1. Ca6Ge3Hf2O18Pu (Cc), at 300 K: ML-DFT (r2SCAN) median group velocity vg of the heat carriers 2.92 km/s
2. As2S2Sr5 (P21/c): ML-r2SCAN + spin-orbit coupling valence-band spin splitting 0.00 meV